Using MnGe₃? Its ML-estimated Debye temperature is 312 kelvin.
CaPb (I41/amd) -> ML-estimated a-axis lattice constant: 4.814 Å
Worth remembering: Rb2NaFe3F12 has an ML-estimated room-temperature thermal conductivity of 0.0203 W/(cm K).
The ML-estimated formation enthalpy shown by Ni₅₁Hf₁₄ is -0.43 eV atom⁻¹.
For Tb₂ZrC₂ (space group I4/mmm, #139), the room-temperature ML-estimated c lattice parameter is 21.95 Å.
The room-temperature ML-estimated bandgap of Re₃S₄Cl is 1.97 electron volts.
The material of interest, Cr0.4W0.6, has an ML-estimated elastic constant C12 of 192 GPa.
One useful number: EuCu₁.₇₅P₁.₉₆As₀.₀₄ [I4/mmm, #139] has an ML-estimated Debye temperature θ_D of 260 kelvins.
Answer: the room-temperature ML-estimated energy gap of Cu₁.₈Zn₀.₀₆Se₀.₉₄ is 1.23 electron volts.